Machine-learning estimates, not calculations

With estimated DFT-HSE06, we obtain for P substituting for N next to Mn substituting for Ga in gallium nitride (GaN) an association energy (energy released on pairing) for Mn_Ga• + P_N× → (Mn_Ga–P_N)• of 0.81 eV.

With ML-DFT-HSE06, we obtain for vanadium in an interstitial position next to vanadium in an interstitial position in aluminum nitride (AlN) (remark: shallow levels aren't counted) a transition level (+4/+2) below Ec of 3.75 eV.

With ML-predicted DFT-HSE06, we obtain for Nb on Hf's site next to interstitial Li in monoclinic HfO2 (space group P21/c) an association energy (energy released on pairing) for neutral defects of 1.45 eV.

Calculations on an O self-interstitial next to S substituting for O in alpha-Al₂O₃ with ML-DFT-HSE06 yield an association energy (energy released on pairing) for neutral defects of 0.92 eV.